Learned estimates of DFT results for real and hypothetical materials (not first-principles results)

When VIr on F-terminated diamond(111) is calculated with ML-r2SCAN with HSE06 band edges (remark: this method failed a lab check), the electron Schottky barrier is 0.8 eV.
When Nb₃In on ZnO(0001) is calculated with ML-r2SCAN with HSE06 band edges (remark: this method failed a lab check), the electron Schottky barrier is -0.6 eV.
We ran ML-r2SCAN with HSE06 band edges on ErGa₂ on c-BN(110) (remark: this method failed a lab check; 4f levels left out) and found that its electron Schottky barrier is 2.6 eV.
We ran ML-r2SCAN with HSE06 band edges on HfRh₃ on F-terminated diamond(110) (remark: this method failed a lab check) and found that its electron Schottky barrier is 0.7 eV.
We ran ML-r2SCAN with HSE06 band edges on YGa₂ on Si(110), with Pt segregation (remark: this method failed a lab check) and found that its electron Schottky barrier is 0.5 eV.
When HfPd₃ on ZnSe(110) is calculated with ML-r2SCAN with HSE06 band edges (remark: this method failed a lab check), the electron Schottky barrier is 0.9 eV.
When LaRu₂ on AlP(110) is calculated with ML-r2SCAN with HSE06 band edges (remark: this method failed a lab check), the electron Schottky barrier is 0.6 eV.
When InP3 on SiGe(110) is calculated with ML-r2SCAN with HSE06 band edges (remark: this method failed a lab check), the electron Schottky barrier is 0.6 eV.
We ran ML-r2SCAN with HSE06 band edges on Ta5Si3 on GaN(10-10) (remark: this method failed a lab check) and found that its electron Schottky barrier is 0.8 eV.
We ran ML-r2SCAN with HSE06 band edges on NbPd₃ on ZnO(0001) (remark: this method failed a lab check) and found that its electron Schottky barrier is -0.5 eV.
When ZrIr3 on InGaP2(110) is calculated with ML-r2SCAN with HSE06 band edges (remark: this method failed a lab check), the electron Schottky barrier is 0.7 eV.
When MoIr₃ on InP(100) is calculated with ML-r2SCAN with HSE06 band edges (remark: this method failed a lab check), the electron Schottky barrier is 0.4 eV.
We ran ML-r2SCAN with HSE06 band edges on VCoSi on AlGaN₂(10-10) (remark: this method failed a lab check) and found that its electron Schottky barrier is 1.7 eV.
We ran ML-r2SCAN with HSE06 band edges on Ti₄P₃ on Ge(111) (remark: this method failed a lab check) and found that its electron Schottky barrier is 0.5 eV.
When Er3Si5 on c-BN(001) is calculated with ML-r2SCAN with HSE06 band edges (remark: this method failed a lab check; 4f levels left out), the electron Schottky barrier is 3.3 eV.
When Ti₃Ga on ZnO(0001) is calculated with ML-r2SCAN with HSE06 band edges (remark: this method failed a lab check), the electron Schottky barrier is -0.5 eV.
When YC₂ on Si(110), with Al segregation is calculated with ML-r2SCAN with HSE06 band edges (remark: this method failed a lab check), the electron Schottky barrier is 0.5 eV.
When Zr₅Te₄ on Si(100), with O segregation is calculated with ML-r2SCAN with HSE06 band edges (remark: this method failed a lab check), the electron Schottky barrier is 0.4 eV.
We ran ML-r2SCAN with HSE06 band edges on W₅Si₃ on ZnO(0001) (remark: this method failed a lab check) and found that its electron Schottky barrier is -0.5 eV.
We ran ML-r2SCAN with HSE06 band edges on PtSn₄ on AlGaN₂(10-10) (remark: this method failed a lab check) and found that its electron Schottky barrier is 1.9 eV.
We ran ML-r2SCAN with HSE06 band edges on TiPdGe on β-Ga₂O₃(001) (remark: this method failed a lab check) and found that its electron Schottky barrier is 0.1 eV.
We ran ML-r2SCAN with HSE06 band edges on LaZn₅ on β-Ga₂O₃(-201) (remark: this method failed a lab check) and found that its electron Schottky barrier is -0.2 eV.
We ran ML-r2SCAN with HSE06 band edges on CaAu₅ on AlGaSb₂(001) (remark: this method failed a lab check) and found that its electron Schottky barrier is 0.3 eV.
We ran ML-r2SCAN with HSE06 band edges on CoSn₂ on AlN(10-10) (remark: this method failed a lab check) and found that its electron Schottky barrier is 2.8 eV.
When W₅Si₃ on Si(110) is calculated with ML-r2SCAN with HSE06 band edges (remark: this method failed a lab check), the electron Schottky barrier is 0.5 eV.
We ran ML-r2SCAN with HSE06 band edges on WIr on AlGaN2(0001) (remark: this method failed a lab check) and found that its electron Schottky barrier is 2.1 eV.
We ran ML-r2SCAN with HSE06 band edges on Ru₂P on AlGaAs₂(110) (remark: this method failed a lab check) and found that its electron Schottky barrier is 0.8 eV.
We ran ML-r2SCAN with HSE06 band edges on ZrIr₃ on SiGe(100) (remark: this method failed a lab check) and found that its electron Schottky barrier is 0.6 eV.
We ran ML-r2SCAN with HSE06 band edges on Ta2AlC on SiGe(110) (remark: this method failed a lab check) and found that its electron Schottky barrier is 0.5 eV.
When YGe on BeTe(001) is calculated with ML-r2SCAN with HSE06 band edges (remark: this method failed a lab check), the electron Schottky barrier is 1.3 eV.
We ran ML-r2SCAN with HSE06 band edges on YCu₅ on c-BN(001) (remark: this method failed a lab check) and found that its electron Schottky barrier is 3.5 eV.
When SrSi on c-BN(110) is calculated with ML-r2SCAN with HSE06 band edges (remark: this method failed a lab check), the electron Schottky barrier is 1.6 eV.